compound	space group	method	refractive index extrapolated to infinite wavelength
Cd₃PoCl₇	P3m1	ML-r2SCAN+U+rVV10 shifted to the HSE06 gap	2.0
Cs₂Ho₂Ge₂PtO₁₀	I-4	ML-r2SCAN shifted to the HSE06 gap	1.9
Mn₃O₂F₄	Cmmm	ML-r2SCAN+U shifted to the HSE06 gap	2.1
Cs2PCl7	Fm-3m	ML-r2SCAN+rVV10 shifted to the HSE06 gap	1.9
C₁₄H₃₂I₄Ni₂Se₂	P-1	ML-r2SCAN+rVV10 shifted to the HSE06 gap	1.8
CsEuI₃	Cmcm	ML-r2SCAN+rVV10 shifted to the HSE06 gap	1.8
BaGaAsO₅	P4₂/nmc	ML-r2SCAN shifted to the HSE06 gap	1.8
KNa₅Li₂FeH₁₀	Cmcm	ML-r2SCAN shifted to the HSE06 gap	1.7
NiCoIO₆	P-31c	ML-r2SCAN shifted to the HSE06 gap	2.2
Cs2TlInBr4	P2/m	ML-r2SCAN+rVV10 shifted to the HSE06 gap	1.9
KLiRuPbF₈	Cmcm	ML-r2SCAN shifted to the HSE06 gap with spin–orbit coupling	1.6
Cs2RbTaPo4	I-42m	ML-r2SCAN+rVV10 shifted to the HSE06 gap	2.4